Estimates, from a fitted model

# ML-estimated fundamental gap [electronvolts]; ML-estimated formation enthalpy [eV per atom]; ML-estimated thermal conductivity κ [W m⁻¹ K⁻¹]; ML-estimated Hill shear modulus [GPa]; ML-estimated hardness [gigapascals]
Li2SnPbS4 (I-42m) is 2.0 -0.90 1.3 18.7 1.73
CeFeO3 is 1.7 -2.88 5.6 74 8.1
Al6SbAs5 is 1.8 -0.53 21 40.1 5.4
VZn2BrO7 is 3.2 -1.41 1.5 21.3 3.88
Al0.76Y0.24N is 4.4 -1.64 6.3 84 14.9
Sr5Ta3.07Nb0.93O15 is 4.2 -3.30 1.5 66 7.5
CdS0.99Te0.01 is 2.4 -0.78 9 17.6 1.11
Sn0.95Pb0.05Te is 0.18 -0.31 2.6 21.8 0.51
Na0.65Li0.35O2 is 1.8 -0.96 2.1 18.3 1.93
Cs2TeF6 is 5.1 -2.58 0.68 7.6 1.07
AlInAs2 is 1.6 -0.44 8.0 34.9 4.71
ErTeI is 2.2 -1.55 1.5 13.4 1.34
BaY2As2O7 is 3.8 -2.84 1.6 36.8 4.44
CrGe0.52Sn0.48Te3 is 0.19 -0.30 1.0 18.3 1.92
LiEu0.8Sr0.2H3 is 1.7 -0.62 3.7 36.7 3.47
Co4Nb1.85Ta0.15O9 is 2.4 -2.05 2.4 56 7.0